Machine-learning estimates, not calculations

Formula	Symmetry	Case	Theory	Result
cubic BN	-	S–Y defect pair (SN–YB)	estimated HSE06	E_bind (E_F = E_v + E_g/2, energy cost of separating the pair) -0.18 eV
bixbyite In2O3	-	W–Ni defect pair (W(In)–Ni(i))	ML-predicted HSE06	E_bind (neutral pair from neutral constituents, energy cost of separating the pair) 0.53 eV
ferroelectric orthorhombic HfO2	-	In–N defect pair (In(Hf)–N(i))	estimated HSE06	E_bind (neutral pair from neutral constituents, energy cost of separating the pair) 2.31 eV
wurtzite GaN	P63mc	Ge on Ga's site next to Ti on Ga's site	surrogate HSE06	E_bind (Ge(Ga)• + Ti(Ga)× → (Ge(Ga)–Ti(Ga))•, energy cost of separating the pair) 0.04 eV
α-Al2O3	R-3c, No. 167	La–Fe defect pair (La(Al)–Fe(i))	ML-predicted HSE06	E_bind (neutral pair from neutral constituents, energy cost of separating the pair) 0.32 eV
rutile GeO2	P42/mnm, No. 136	Mg–Fe defect pair (Mg(Ge)–Fe(i))	ML-estimated HSE06	E_bind (neutral pair from neutral constituents, energy cost of separating the pair) 5.98 eV
diamond (C)	-	Ga–K defect pair (Ga(C)–K(i))	estimated HSE06	E_bind (neutral pair from neutral constituents, energy cost of separating the pair) 5.67 eV
rhombohedral LaAlO3	-	Ge–Lu defect pair (GeLa–LuAl)	surrogate HSE06	E_bind (Ge(La)′ + Lu(Al)× → (Ge(La)–Lu(Al))′, energy cost of separating the pair) 0.4 eV
β-Si3N4	P63/m, No. 176	vacancy–Fe defect pair (V(Si)–Fe(i))	ML-estimated HSE06	E_bind (n-type limit, E_F = E_c, energy cost of separating the pair) 1.15 eV
bixbyite Y2O3	-	Sb–H defect pair (Sb(Y)–H(i))	surrogate HSE06	E_bind (neutral pair from neutral constituents, energy cost of separating the pair) 2.02 eV
diamond cubic Si	-	S–Li defect pair (S(Si)–Li(i))	estimated HSE06	E_bind (S(Si)× + Li(i)• + e⁻ → (S(Si)–Li(i))×, energy cost of separating the pair) 0.78 eV
ordered Hf0.5Zr0.5O2	Pc, No. 7	Sr–H defect pair (Sr(Zr)–H(i)), chemically ordered alloy	estimated HSE06	E_bind (Sr(Zr)′′ + H(i)• → (Sr(Zr)–H(i))′, energy cost of separating the pair) 0.49 eV
2H-MoS2	-	As–Ga defect pair (AsS–GaMo)	surrogate HSE06	E_bind (n-type limit, E_F = E_c, energy cost of separating the pair) -0.91 eV
w-AlN	-	Si–Ni defect pair (Si(Al)–Ni(i))	ML-HSE06	E_bind (Si(Al)• + Ni(i)•• → (Si(Al)–Ni(i))•••, energy cost of separating the pair) -1.37 eV
β-Ga2O3	C2/m	As on O's site next to Hf on Ga's site	ML-estimated HSE06	E_bind (As(O)′ + Hf(Ga)• → (As(O)–Hf(Ga))×, energy cost of separating the pair) 0.21 eV
3C-SiC	-	Al–Ge defect pair (AlSi–GeSi)	surrogate HSE06	E_bind (Al(Si)′ + Ge(Si)× → (Al(Si)–Ge(Si))′, energy cost of separating the pair) -0.07 eV
zinc-blende GaP	F-43m	Ge on Ga's site next to Se on P's site	surrogate HSE06	E_bind (Ge(Ga)• + Se(P)• → (Ge(Ga)–Se(P))••, energy cost of separating the pair) -0.59 eV
HfSiO4	I41/amd	Al on Hf's site next to a vacancy of O	ML-HSE06	E_bind (Al(Hf)× + V(O)•• → (Al(Hf)–V(O))••, energy cost of separating the pair) 1.01 eV
ZrSiO4	I41/amd	Sc on Si's site next to a vacancy of O	ML-predicted HSE06	E_bind (Sc(Si)′ + V(O)•• → (Sc(Si)–V(O))•, energy cost of separating the pair) 1.69 eV
wurtzite BeO	P63mc, No. 186	H in an interstitial position complexed with vanadium in an interstitial position	surrogate HSE06	E_bind (H(i)′ + vanadium(i)× → (H(i)–vanadium(i))′, energy cost of separating the pair) 1.08 eV
zinc-blende GaAs	F-43m	Cu on Ga's site next to Mg on Ga's site	ML-predicted HSE06	E_bind (p-type limit, E_F = E_v, energy cost of separating the pair) 0.16 eV
CuAu-I ordered InGaAs2	P-4m2	Ta on In's site next to Zr on In's site, an ordered alloy	ML-estimated HSE06	E_bind (Ta(In)• + Zr(In)• → (Ta(In)–Zr(In))••, energy cost of separating the pair) -0.2 eV
wurtzite ZnO	P63mc, No. 186	C–Cu defect pair (CO–CuZn)	estimated HSE06	E_bind (p-type limit, E_F = E_v, energy cost of separating the pair) 1.02 eV
zinc-blende SiGe	F-43m	Nb on Ge's site next to Sb on Si's site, an ordered alloy	surrogate HSE06	E_bind (n-type limit, E_F = E_c, energy cost of separating the pair) 0.86 eV
2H-WSe2	-	Mg–Si defect pair (MgW–SiW)	ML-predicted HSE06	E_bind (Mg(W)× + Si(W)× → (Mg(W)–Si(W))×, energy cost of separating the pair) 0.76 eV
alpha-quartz SiO2	P3221, No. 154	As–B defect pair (AsO–BSi)	ML-HSE06	E_bind (As(O)•• + B(Si)× → (As(O)–B(Si))••, energy cost of separating the pair) 4.6 eV
Ga1 In1 O4 Zn1	P2/m, No. 10	Mg–Na defect pair (MgIn–NaIn), chemically ordered alloy	ML-estimated HSE06	E_bind (Mg(In)′ + Na(In)× → (Mg(In)–Na(In))′, energy cost of separating the pair) 0.39 eV
rutile TiO2	P42/mnm	I on O's site next to Nb on Ti's site	surrogate HSE06	E_bind (I(O)• + Nb(Ti)× → (I(O)–Nb(Ti))•, energy cost of separating the pair) 0 eV
sphalerite-type CdTe	-	Mg–Na defect pair (MgCd–NaCd)	estimated HSE06	E_bind (p-type limit, E_F = E_v, energy cost of separating the pair) 0.03 eV
α-Ge	-	Cr–O defect pair (Cr(Ge)–O(i))	ML-estimated HSE06	E_bind (Cr(Ge)× + O(i)× → (Cr(Ge)–O(i))×, energy cost of separating the pair) 0.38 eV